# Surrogate-model predictions for materials that may not exist (not calculations)

Task: estimate the ML-HSE06 + spin-orbit coupling result for the junction between AlAs0.875Sb0.125 and In0.25Al0.125Ga0.625As, (001) orientation, at the in-plane lattice constant of GaAs (remark: this method failed a lab check).
Answer: CBM of the second layer relative to the first layer -0.16 eV

Q: What does ML-r2SCAN give for Zn/In site exchange in Pd6ZnIn [P4/mmm] (charge: 0)?
A: The formation energy of a pair of neighbouring anti-site defects is 0.01 eV.

Q: What does ML-r2SCAN+rVV10 with HSE06 band edges give for Fm-3m PrN(100) on P4mm BaTiO3(110) (remark: 4f levels left out)?
A: The VBM of the film relative to the substrate is 2.84 eV.

Task: estimate the ML-r2SCAN result for Li2Zn4Ga2Te8P2S3 [P2_1/c].
Answer: B0 27.9 GPa

Task: estimate the ML-r2SCAN result for CaLa3Rh [I4_1/amd].
Answer: formation energy per atom -0.31 eV/atom

Q: What does ML-r2SCAN give for Mn3ReO5Cl2 [P1]?
A: The me* is 8.0 m_e.

Task: estimate the ML-r2SCAN+rVV10 result for AsVO5 (010) [P2_12_12_1].
Answer: valence band maximum below the vacuum level 8.91 eV

Task: estimate the ML-r2SCAN+rVV10 result for amorphous Ge37Se37Te26 (remark: a learned potential made the glass).
Answer: Young's modulus 20.9 GPa

Task: estimate the ML-r2SCAN+rVV10 result for the (210) surface of ZrTc2Sb [Fm-3m].
Answer: E_vac − EF 3.98 eV

Q: What does ML-r2SCAN give for Y2TaGa11Co12Pt6 [Pm]?
A: The shear modulus is 64 GPa.

Task: estimate the ML-r2SCAN+rVV10 with HSE06 band edges result for Ca3WO6(10-1) [P2_1/c] grown on Ge3N4(10-10) [P31c].
Answer: VBM of the film relative to the substrate -1.73 eV

Task: estimate the ML-r2SCAN result for a neutral V_O center in Sr2Sn3O8 [P2_1] (in the oxygen-rich limit).
Answer: E_f 3.95 eV

Task: estimate the ML-r2SCAN+rVV10 result for the GeCl2 homobilayer (remark: this method failed a lab check).
Answer: interfacial work of separation 0.208 J/m^2

Task: estimate the ML-r2SCAN with hybrid band edges result for a-Ga0.6Ta0.4O1.9 on a GaN substrate (remark: a learned potential made the glass; this method failed a lab check).
Answer: CBM of the insulator relative to the semiconductor 1.47 eV

Task: estimate the ML-r2SCAN result for Hf3ZrSi8N16 [Pmna].
Answer: low-frequency dielectric constant 14.0

Task: estimate the ML model of a dielectric-dependent hybrid + spin-orbit coupling result for AgNbO3/KTa0.5Nb0.5O3 on Ba0.5Sr0.5HfO3(001) (remark: this method failed a lab check).
Answer: CBM of the second layer relative to the first layer 0.28 eV

Q: What does ML-r2SCAN give for amorphous Al2O3-BaO-SiO2 (20 mol% BaO and 13.3 mol% SiO2, balance Al2O3) (remark: a learned potential made the glass)?
A: The static relative permittivity is 8.7.

Task: estimate the ML-r2SCAN with HSE06 band edges result for the RhSn–GaN(0001) interface (remark: this method failed a lab check).
Answer: electron injection barrier 0.83 eV

Task: estimate the ML-r2SCAN result for Zr2AgZn (001) [P4mm].
Answer: E_vac − EF 4.23 eV

Task: estimate the ML-r2SCAN with hybrid band edges result for a-Ta0.8Sm0.2O2.3 on an InAs substrate (remark: a learned potential made the glass; this method failed a lab check; 4f levels left out).
Answer: CBM of the insulator relative to the semiconductor 2.79 eV

Task: estimate the ML-r2SCAN+rVV10 with HSE06 band edges result for a PdTe2 contact to single-layer α-In2Se3 (tetrahedral In down) (remark: this method failed a lab check).
Answer: electron injection barrier 0.70 eV

Q: What does ML-r2SCAN+rVV10 with HSE06 band edges give for Cm ScAl3N4(010) [wurtzite (11-20)] on Fd-3m Si(111), fit 2?
A: The VBM of the film relative to the substrate is -2.65 eV.

Task: estimate the ML-r2SCAN+rVV10 result for TlCu2Br2Cl [Cmcm].
Answer: mh* 4.3 m_e

Task: estimate the ML-r2SCAN result for SmAl2PRu2C2 [I4/mmm] (remark: 4f levels left out).
Answer: estimated VBM–CBM gap 0.00 eV